{"compound": "Hf2FePtSb2", "space_group": "I-42d", "method": "ML-DFT (r2SCAN)", "VB1–VB2 splitting [eV]": 0.00}
{"compound": "Mg3Ta2BeZnO10", "space_group": "P-1", "method": "ML-DFT (r2SCAN)", "VB1–VB2 splitting [eV]": 0.02}
{"compound": "Bi2Te2S", "space_group": "R3m", "method": "ML-r2SCAN+rVV10", "VB1–VB2 splitting [eV]": 0.39}
{"compound": "Zn2YPaO6", "space_group": "Fm-3m", "method": "ML-DFT (r2SCAN)", "VB1–VB2 splitting [eV]": 0.03}
{"compound": "C5H15TaO7Nb2", "space_group": "P-1", "method": "ML-r2SCAN+rVV10", "VB1–VB2 splitting [eV]": 0.01}
{"compound": "Cs6I5Br", "space_group": "C2/m", "method": "ML-r2SCAN+rVV10", "VB1–VB2 splitting [eV]": 0.00}
{"compound": "Cs3Na6Pt2C3O16", "space_group": "P21/m", "method": "ML-DFT (r2SCAN)", "VB1–VB2 splitting [eV]": 0.01}
{"compound": "Ga3NpBr7", "space_group": "Cm", "method": "ML-r2SCAN+rVV10", "VB1–VB2 splitting [eV]": 0.27}
{"compound": "LiCuCl2", "space_group": "R-3m", "method": "ML-r2SCAN+rVV10", "VB1–VB2 splitting [eV]": 0.00}
{"compound": "Na2Nb4O11", "space_group": "R-3c", "method": "ML-DFT (r2SCAN)", "VB1–VB2 splitting [eV]": 0.00}
{"compound": "ordered Rb0.5K0.5I", "space_group": "R-3m", "method": "ML-r2SCAN+rVV10", "VB1–VB2 splitting [eV]": 0.00}
{"compound": "SrMgTe2", "space_group": "P3m1", "method": "ML-DFT (r2SCAN)", "VB1–VB2 splitting [eV]": 0.01}
{"compound": "FrAs4O6Cl", "space_group": "P6/mmm", "method": "ML-r2SCAN+rVV10", "VB1–VB2 splitting [eV]": 0.71}
{"compound": "Ge10H14N2O6", "space_group": "C2", "method": "ML-r2SCAN+rVV10", "VB1–VB2 splitting [eV]": 0.41}
{"compound": "Li2MgZnBi2", "space_group": "P-4m2", "method": "ML-r2SCAN+rVV10", "VB1–VB2 splitting [eV]": 0.00}
{"compound": "K2CaSbH", "space_group": "P4/mmm", "method": "ML-r2SCAN+rVV10", "VB1–VB2 splitting [eV]": 0.00}
{"compound": "CaCuScSeS2", "space_group": "Cmcm", "method": "ML-DFT (r2SCAN)", "VB1–VB2 splitting [eV]": 0.03}
{"compound": "AgTmMoO5", "space_group": "C2/c", "method": "ML-DFT (r2SCAN)", "VB1–VB2 splitting [eV]": 0.11}
{"compound": "Al2TeSe2", "space_group": "Cc", "method": "ML-r2SCAN+rVV10", "VB1–VB2 splitting [eV]": 0.23}
{"compound": "Ba4SiBr4", "space_group": "C2/m", "method": "ML-r2SCAN+rVV10", "VB1–VB2 splitting [eV]": 0.45}
{"compound": "Si2Se5", "space_group": "C2/m", "method": "ML-r2SCAN+rVV10", "VB1–VB2 splitting [eV]": 0.42}
{"compound": "Ca4Zn3Sb2O12", "space_group": "C2/c", "method": "ML-DFT (r2SCAN)", "VB1–VB2 splitting [eV]": 0.03}
{"compound": "Nd3ZnAlO7", "space_group": "P63", "method": "ML-DFT (r2SCAN)", "VB1–VB2 splitting [eV]": 0.00}
{"compound": "Rb2Li2SiSe2S2", "space_group": "C2/m", "method": "ML-r2SCAN+rVV10", "VB1–VB2 splitting [eV]": 0.13}